These calculated values have been blurred a little, so none is exact

approximate HSE06 gives the 1NN complex of the B-on-Si substitution with Al on the Si sublattice in 3C-SiC (remark: Al_Si(0) may not be converged) a binding energy in the neutral charge state of 0.25 eV.

approximate HSE06 predicts that Ga on Zr's site next to N on O's site in baddeleyite (ZrO2) has a binding energy, neutral complex from neutral partners of 2.12 eV.

approximate HSE06 predicts that Ti substituting for Hf and the Al-on-Hf substitution on neighbouring sites in o-HfO2 (Pca21) (remark: the host may rearrange around Al_Hf–Ti_Hf(+1)) has a complex binding energy for total charge +1 of 0.42 eV.

approximate HSE06 predicts that Ca on Al's site next to Ti on Al's site in corundum (Al2O3) has a complex binding energy with E_F at the conduction band's bottom of -0.5 eV.

approximate HSE06 gives an Al atom occupying a Ga site paired with a missing Ga atom in hexagonal GaN an energy released by the reaction Al_Ga(0) + v_Ga(0) → Al_Ga–v_Ga(0) of 0.1 eV.

approximate HSE06 predicts that nitrogen on the oxygen site beside aluminum on the zirconium site in HfZrO4 (Pc) (an ordered alloy) (remark: the host may rearrange around Al_Zr–N_O(+4); the host may rearrange around N_O(+5); N_O(+5) may not be converged) has a charge-conserving binding energy for Al_Zr(-1) + N_O(+5) → Al_Zr–N_O(+4) of 3.34 eV.

approximate HSE06 predicts that As on Si's site next to Ge on Si's site in quartz (SiO2) (P3221) has a binding energy of the -1 complex of -0.39 eV.